Rough figures, taken from calculations and perturbed at random.

With the approximate HSE06 hybrid DFT functional, the trap depth E_c − E_t (0/−) for a vacancy–H defect pair (V_Si–H_i) in 4H-SiC (P6_3mc, hexagonal) (remark: v_Si–H_i can rearrange into a lower defect) works out to about 2.02 eV.
At the approximate r2SCAN meta-GGA level, the unrelaxed work of separation for a-HfSiO4 covered by largely disordered MgPt (remark: a learned potential made the glass) is about 2.0 J m⁻².
For a Ga–Ti defect pair (Ga_Mg–Ti_Mg) in MgO, we find the approximate HSE06 hybrid DFT metastable trap depth E_c − E_t (+/0) to be 0.95 eV.
The short answer is that the approximate r2SCAN meta-GGA partition energy E_part (in Al0.25Ga0.75As − in GaAs) for the Cd-on-Al or Cd-on-Ga substitutional defect at the interface of Al0.25Ga0.75As on (001) GaAs (incorporated dose: 1.56x10^14 at/cm2) is about 0.03 eV.
The approximate HSE06 hybrid DFT functional places the interfacial segregation energy (Ge bulk reference) for Br in an interfacial interstitial site of the Ge-on-Si(110) heterostructure (incorporated dose: 1.59x10^14 at/cm2) (remark: another sort of site lies lower) at -0.06 eV.
Approximate r2SCAN meta-GGA | F on O's site next to interstitial N in monoclinic HfO2 (P21/c) (remark: F_O–N_i can rearrange into a lower defect) | trap level E_t − E_v (4+/3+) | 0.17 eV
At the approximate r2SCAN meta-GGA level, the interfacial segregation energy (Ge bulk reference) for substitutional Al on Ge or Si sites at the Ge/Si0.25Ge0.75(001) interface (incorporated dose: 0.79x10^14 at/cm2) (remark: the alloy is an ordered stand-in) is about 0.1 eV.
In the approximate HSE06 hybrid DFT description of a C–O defect pair (C_N–O_N) in AlN, the binding energy E_b for neutral defects (isolated defects minus complex) is 4.4 eV.
The table lists the approximate r2SCAN meta-GGA ΔE for impurity transfer (bulk Si → bulk Si0.5Ge0.5) for magnesium occupying Ge or Si lattice sites at the interface of Si0.5Ge0.5 on (111)-oriented silicon (incorporated dose: 1.95x10^14 at/cm2) (remark: the alloy is an ordered stand-in) as -0.54 eV.
For rhombohedral GeSb2Te4 (0001) on a tetragonal BaO2 (001) substrate, approximate r2SCAN+rVV10 with HSE06 band edges gives the CBO (film − the substrate) as about -2.79 eV.
